Estimates for ideal, clean interfaces

[ML-r²SCAN+rVV10] Rh(001) in contact with NaTaO3(001) (orthorhombic perovskite structure) (remark: this method failed a lab check: a work of adhesion's change between two substrates): interface separation energy = 1.39 J/m²
[ML-r²SCAN+rVV10] Os(0001) in contact with SrMoO4(112) (scheelite structure) (remark: this method failed a lab check: a work of adhesion's change between two substrates): interface separation energy = 0.9 J/m²
[ML-r²SCAN+rVV10] Pca21 Bi2MoO6(100) on a Cmc21 SrBi2Ta2O9(100) substrate: work of separation per unit area = 0.91 J/m²
[ML-r²SCAN+rVV10] Pm-3m VRh3(100) on a P4/mbm V3B2(100) substrate: work of separation per unit area = 5.74 J/m²
[ML-r²SCAN+rVV10] P42/nmc ZrO2(001) on a Cc Cu2SiS3(010) substrate: work of separation per unit area = 0.78 J/m²
[ML-r²SCAN+rVV10] Fm-3m Cu(100) on an I4/mmm ZrH2(112) substrate: work of separation per unit area = 2.35 J/m²
[ML-r²SCAN+rVV10] I-4 ZnAl2Se4(001) on a P-31m BaSb2O6(10-12) substrate: work of separation per unit area = 1.61 J/m²
[ML-r²SCAN+rVV10] P42/mnm IrO2(101) on a Fd-3m YPt2(111) substrate: work of separation per unit area = 4.63 J/m²
[ML-r²SCAN+rVV10] P42/mnm MgSb2O6(001) on an I4/mmm Ba2ZrO4(001) substrate: work of separation per unit area = 1.26 J/m²
[ML-r²SCAN+rVV10] Fm-3m Pt(111) on an Im-3m W(110) substrate: work of separation per unit area = 5.72 J/m²
[ML-r²SCAN+rVV10] P213 RhSi(110) on P63/mcm Hf5Ge3(10-10): work of separation per unit area = 3.83 J/m²
[ML-r²SCAN+rVV10] I4/mmm WSi2(110) on a P-6m2 ZrTe(10-10) substrate: work of separation per unit area = 1.2 J/m²